Surrogate-model predictions

A complex of substitutional C on the N sublattice and a Lu atom occupying a Ga site in wurtzite GaN was studied in ML-HSE06 (remark: shallow levels aren't counted), where its +5/+3 level, VBM-referenced equals 0.01 eV.
Within ML-estimated HSE06, a nearest-neighbor pair of interstitial fluorine and interstitial chromium in monoclinic HfO2 (remark: shallow levels aren't counted) is found to have a ε(-1/-2) referenced to the valence band edge of 5.1 eV.
Vacancy-mediated C diffusion in La2O3 [P-3m1] (hexagonal, on O's site, paired with a vacancy of O, charge +2) was studied in ML-predicted r2SCAN, where its diffusion barrier equals 1.11 eV.
Within surrogate r2SCAN, Cr interstitial carrying total charge +2 in ZrO2 [P21/c] (monoclinic) is found to have a kinetic barrier to long-range diffusion of 2.72 eV.
Migration of interstitial fluorine in SiC [F-43m] (3C, charge +1) was studied in ML-r2SCAN, where its long-range migration barrier equals 2.3 eV.
A complex of substitutional molybdenum on the cerium sublattice and a H_i interstitial in fluorite CeO2 was studied in ML-predicted HSE06, where its charge-neutral pair binding energy equals 0.66 eV.
A single Si vacancy immediately neighbouring one Cu atom in an interstitial position in α-quartz SiO2 was studied in ML-HSE06, where its charge-neutral pair binding energy equals 6.6 eV.
A Mg_In substitution beside a Li_In substitution in InGaZnO4 [P2/m] (an ordered alloy) was studied in surrogate HSE06, where its binding energy (attraction positive) for Li_In(0) + Mg_In(-1) → Li_In–Mg_In(-1) equals 0.29 eV.
The Ag_Ti-Ta_Ti pair in anatase TiO2 was studied in ML-predicted HSE06 (remark: shallow levels aren't counted), where its transition level above valence band (+1/0) equals 1.07 eV.
A vacant Hf site as a nearest neighbour of a single N atom replacing O in Hf0.5Zr0.5O2 in hafnia's polar orthorhombic form, with Hf and Zr in alternate (001) planes was studied in ML-predicted HSE06, where its binding energy of the pair in charge state -2 equals 2.58 eV.
The Na_Mo-Si_Mo pair in bulk 2H-MoS2 was studied in estimated HSE06, where its binding energy (attraction positive) for Na_Mo(-1) + Si_Mo(0) → Na_Mo–Si_Mo(-1) equals 1.28 eV.
Within surrogate hybrid DFT (HSE06), interstitial Li next to interstitial vanadium (V, which isn't a vacancy) in zinc-blende SiGe [F-43m] (an ordered alloy) is found to have a binding energy (positive if they attract) (Li_i(+1) + vanadium_i(0) → Li_i–vanadium_i(+1)) of 0.34 eV.